ML-r2SCAN meta-GGA gives La₂SrP₂N₆ (P1̄, #2) a hole effective mass of 1.33 m0.
ML-r2SCAN with HSE06 band edges predicts that the GaN (0001̄)–Nb₃In interface (remark: this method failed a lab check) has a Schottky barrier to the conduction band of 0.76 eV.
ML-r2SCAN meta-GGA gives Ga₄MgLi₂ (101̄0) (P6₃/mmc, #194) a work function Φ of 3.42 eV.
ML-r2SCAN+rVV10 predicts that Zn₂Au₃Li₄ (010) (Cccm, #66) has an E_surf of 0.95 J/m2.
ML-HSE06 on a learned potential's paths gives Sᵢ diffusion in In₄S₃ (Pnnm, #58) (path: the easiest) a migration energy barrier of 0.96 eV.
ML-r2SCAN meta-GGA gives Zn₃RhPd (P2₁/m, #11) a heat of formation of -0.44 eV atom⁻¹.
ML-r2SCAN meta-GGA predicts that La2ZnSiO6 (P21/c) (at 300 K) has a κ_lat without phonon-isotope scattering of 3.5 W/(m·K).
ML-r2SCAN meta-GGA gives the H-terminated diamond (100)–Zr₃In interface an interfacial energy per unit area (γ_int) of 1.58 J/m2.